Ba4GdDyTa6O22 (P42/m), neutral Ta vacancy, Ta-rich by ML-DFT (r2SCAN) => unrelaxed formation energy E_f 19.8 eV
La₈As₇P (F4̄3m, cubic), neutral arsenic vacancy defect (VAs), in the arsenic-rich limit by ML-r²SCAN+rVV10 => unrelaxed formation energy E_f 3.56 eV
CuAl₂S₄ (Fd3̄m, cubic), neutral copper vacancy defect (VCu), in the copper-rich limit by ML-DFT (r2SCAN) => unrelaxed formation energy E_f 1.90 eV
Ga₃InP₄ (P4̄3m, cubic), neutral gallium vacancy defect (VGa), in the gallium-rich limit by ML-DFT (r2SCAN) => unrelaxed formation energy E_f 4.89 eV
LaPt₂Sn (Fm3̄m, cubic), neutral platinum vacancy defect (VPt), in the platinum-rich limit by ML-DFT (r2SCAN) => unrelaxed formation energy E_f 0.75 eV
Y3CoNi2 (Pnma), neutral Co vacancy, Co-rich by ML-DFT (r2SCAN) => unrelaxed formation energy E_f 0.99 eV
CaZnGe (P6₃mc, hexagonal), neutral zinc vacancy defect (VZn), in the zinc-rich limit by ML-DFT (r2SCAN) => unrelaxed formation energy E_f 1.24 eV
KH8C5N5O7 (P2/c), neutral C vacancy, C-rich by ML-r²SCAN+rVV10 => unrelaxed formation energy E_f 10.2 eV
HgZn₇Se₄S₄ (P4̄2m, tetragonal), neutral sulfur vacancy defect (VS), in the sulfur-rich limit by ML-r²SCAN+rVV10 => unrelaxed formation energy E_f 3.94 eV
LiMnP (Pbam, orthorhombic), neutral phosphorus vacancy defect (VP), in the phosphorus-rich limit by ML-DFT (r2SCAN) => unrelaxed formation energy E_f 3.75 eV
AgAl₂Te₄ (Fd3̄m, cubic), neutral aluminum vacancy defect (VAl), in the aluminum-rich limit by ML-r²SCAN+rVV10 => unrelaxed formation energy E_f 2.95 eV
Ag₂Zn₃SiAs₄ (Pbca, orthorhombic), neutral arsenic vacancy defect (VAs), in the arsenic-rich limit by ML-r²SCAN+rVV10 => unrelaxed formation energy E_f 2.35 eV
Ca₂RuPt₆O₁₃ (I4/mcm, tetragonal), neutral ruthenium vacancy defect (VRu), in the ruthenium-rich limit by ML-DFT (r2SCAN) => unrelaxed formation energy E_f 4.10 eV
lithium arsenate (Li₃AsO₄) (P4̄3n, cubic), neutral oxygen vacancy defect (VO), in the oxygen-rich limit by ML-DFT (r2SCAN) => unrelaxed formation energy E_f 4.25 eV
CaLa5Se6 (C2/m), neutral La vacancy, La-rich by ML-r²SCAN+rVV10 => unrelaxed formation energy E_f 2.25 eV
K₃SrCe₂S₆ (C2/m, monoclinic), neutral potassium vacancy defect (VK), in the potassium-rich limit by ML-r²SCAN+rVV10 => unrelaxed formation energy E_f 2.97 eV